Machine-learning estimates for real and hypothetical materials (not simulated directly)

We ran ML-r2SCAN+U on CuGa3V4O16 [P2/m] (remark: without LO-TO splitting) and found that its highest Γ-point phonon frequency is 997 1/cm. We ran ML-DFT-r2SCAN on BiInMg2O6 [R-3] (remark: without LO-TO splitting) and found that its highest Γ-point phonon frequency is 638 1/cm. We ran ML-DFT-r2SCAN on BiMg2O6V [P-1] (remark: without LO-TO splitting) and found that its highest Γ-point phonon frequency is 914 1/cm. We ran ML-r2SCAN+U on CoHf2O5 [P21/m] (remark: without LO-TO splitting) and found that its highest Γ-point phonon frequency is 763 1/cm. When Cu2Se5Sr2Zr [C2/m] is calculated with ML-DFT-r2SCAN (remark: without LO-TO splitting), the highest Γ-point phonon frequency is 224 1/cm. We ran ML-r2SCAN+U on GaCrWO6 [P42nm] (remark: without LO-TO splitting) and found that its highest Γ-point phonon frequency is 871 1/cm. We ran ML-r2SCAN+U on Ba3Mn10O17 [R-3m] (remark: without LO-TO splitting) and found that its highest Γ-point phonon frequency is 658 1/cm. When As4InMn3 [P-43m] is calculated with ML-r2SCANh (remark: without LO-TO splitting), the highest Γ-point phonon frequency is 241 1/cm. When O6Sn3W [C2/c] is calculated with ML-r2SCAN+rVV10 (remark: without LO-TO splitting), the highest Γ-point phonon frequency is 882 1/cm. We ran ML-r2SCAN+rVV10 on Ba8Ca7PbS17 [P-1] (remark: without LO-TO splitting) and found that its highest Γ-point phonon frequency is 285 1/cm. When FeI3K [Fmm2] is calculated with ML-r2SCAN+U+rVV10 (remark: without LO-TO splitting), the highest Γ-point phonon frequency is 192 1/cm. When PbScTe2 [R-3m] is calculated with ML-r2SCAN+rVV10 (remark: without LO-TO splitting), the highest Γ-point phonon frequency is 203 1/cm. When AgInOSe [R3m] is calculated with ML-DFT-r2SCAN (remark: without LO-TO splitting), the highest Γ-point phonon frequency is 463 1/cm. When SScSe [C2/m] is calculated with ML-DFT-r2SCAN (remark: without LO-TO splitting), the highest Γ-point phonon frequency is 346 1/cm. We ran ML-r2SCANh on Cd4OTe3 [Pmc21] (remark: without LO-TO splitting) and found that its highest Γ-point phonon frequency is 397 1/cm. We ran ML-DFT-r2SCAN on CrMg2N4Zn [Pmn21] (remark: without LO-TO splitting) and found that its highest Γ-point phonon frequency is 867 1/cm. We ran ML-DFT-r2SCAN on Ba3Ca6Ir2C2O16 [P-1] (remark: without LO-TO splitting) and found that its highest Γ-point phonon frequency is 1479 1/cm. When Au4Cu2HgSi [I-4] is calculated with ML-r2SCANh (remark: without LO-TO splitting), the highest Γ-point phonon frequency is 314 1/cm. We ran ML-DFT-r2SCAN on BeCd4Se5 [I-4] (remark: without LO-TO splitting) and found that its highest Γ-point phonon frequency is 441 1/cm. When Na2NbO6Sb [R-3] is calculated with ML-r2SCAN+rVV10 (remark: without LO-TO splitting), the highest Γ-point phonon frequency is 860 1/cm. When TeFeP4O12 [C2/c] is calculated with ML-r2SCAN+U (remark: without LO-TO splitting), the highest Γ-point phonon frequency is 1310 1/cm. When CaCrO4Pr [Cmc21] is calculated with ML-DFT-r2SCAN (remark: without LO-TO splitting), the highest Γ-point phonon frequency is 713 1/cm. When MnMo2O12PtSn2 [P1] is calculated with ML-r2SCAN+U (remark: without LO-TO splitting), the highest Γ-point phonon frequency is 808 1/cm. When Ac2CsLiO4 [P1] is calculated with ML-DFT-r2SCAN (remark: without LO-TO splitting), the highest Γ-point phonon frequency is 577 1/cm. We ran ML-DFT-r2SCAN on CdF8K2Rb4 [Pc] (remark: without LO-TO splitting) and found that its highest Γ-point phonon frequency is 349 1/cm. When Ba8Mn8O21 [Pm] is calculated with ML-r2SCAN+U (remark: without LO-TO splitting), the highest Γ-point phonon frequency is 696 1/cm. When Sr5ZrTi4O15 [Cmm2] is calculated with ML-DFT-r2SCAN (remark: without LO-TO splitting), the highest Γ-point phonon frequency is 829 1/cm. When Ag3NbSe4 [P-43m] is calculated with ML-HSEsol (remark: without LO-TO splitting), the highest Γ-point phonon frequency is 288 1/cm. We ran ML-r2SCAN+rVV10 on C9H7NO4 [P21] (remark: without LO-TO splitting) and found that its highest Γ-point phonon frequency is 3299 1/cm. We ran ML-r2SCAN+U on FeMoO3 [Pnma] (remark: without LO-TO splitting) and found that its highest Γ-point phonon frequency is 685 1/cm. When BaO10 [P4/mcc] is calculated with ML-DFT-PBEsol (remark: without LO-TO splitting), the highest Γ-point phonon frequency is 1539 1/cm. We ran ML-r2SCAN+U on CaB2O4 [P21/c] (remark: without LO-TO splitting) and found that its highest Γ-point phonon frequency is 1209 1/cm.